{"formula": "rhombohedral NaScPo2", "sg": "No. 160", "xc": "ML-r²SCAN and r²SCAN+rVV10", "refractive index n": 3.15}
{"formula": "monoclinic La4Al6O15", "sg": "No. 15", "xc": "ML-HSE", "refractive index n": 1.78}
{"formula": "monoclinic NdTb3Se6", "sg": "No. 11", "xc": "ML-HSE", "refractive index n": 2.64}
{"formula": "monoclinic MgSrCr4Se8", "sg": "No. 8", "xc": "ML-r²SCAN+U and HSE06", "refractive index n": 2.86}
{"formula": "BaNpCuTe3", "sg": "Pnma", "xc": "ML-r²SCAN and r²SCAN+rVV10", "refractive index n": 3.02}
{"formula": "SrW3O10", "sg": "P21/c", "xc": "ML-r²SCANh, of the electrons alone, at long wavelengths", "refractive index n": 2.06}
{"formula": "Al3GaS6", "sg": "I-42m", "xc": "ML-HSE", "refractive index n": 2.20}
{"formula": "CsSm(CO3)2", "sg": "C2/c", "xc": "ML-r²SCAN", "refractive index n": 1.662}
{"formula": "triclinic NaTi2Bi2H5C4O11", "sg": "No. 1", "xc": "ML-HSE", "refractive index n": 1.91}
{"formula": "orthorhombic Sr2CoRhO5", "sg": "No. 36", "xc": "ML-HSE", "refractive index n": 2.26}
{"formula": "tetragonal Ba7CaTi8O24", "sg": "No. 107", "xc": "ML-HSE", "refractive index n": 2.24}
{"formula": "cubic ZrNiF6", "sg": "No. 225", "xc": "ML-r²SCAN+U and HSE06", "refractive index n": 1.452}
{"formula": "tetragonal Ni2CdO4", "sg": "No. 141", "xc": "ML-r²SCANh, of the electrons alone, at long wavelengths", "refractive index n": 2.52}
{"formula": "tetragonal Fe4Mo3O14", "sg": "No. 132", "xc": "ML-r²SCAN+U and HSE06", "refractive index n": 2.44}
{"formula": "trigonal W3Se2O15", "sg": "No. 162", "xc": "ML-r²SCAN", "refractive index n": 2.25}
{"formula": "monoclinic SrSeO3", "sg": "No. 11", "xc": "ML-HSE", "refractive index n": 1.78}
{"formula": "hexagonal La3AlPS7", "sg": "No. 173", "xc": "ML-HSE", "refractive index n": 2.55}
{"formula": "orthorhombic MgFeGe4O10", "sg": "No. 38", "xc": "ML-HSE", "refractive index n": 1.75}
{"formula": "KVAs2S7", "sg": "C2", "xc": "ML-HSE", "refractive index n": 2.27}
{"formula": "orthorhombic Mg3CdTe4", "sg": "No. 31", "xc": "ML-r²SCAN", "refractive index n": 2.32}
{"formula": "trigonal CaWCrO6", "sg": "No. 163", "xc": "ML-HSE", "refractive index n": 2.12}
{"formula": "Ag3CsSe2S6", "sg": "P-6m2", "xc": "ML-HSE", "refractive index n": 2.32}
{"formula": "orthorhombic Nd2(CN2)3", "sg": "No. 18", "xc": "ML-r²SCAN", "refractive index n": 2.00}
{"formula": "SrMgNi(PO4)2", "sg": "P-1", "xc": "ML-r²SCAN+U and HSE06", "refractive index n": 1.68}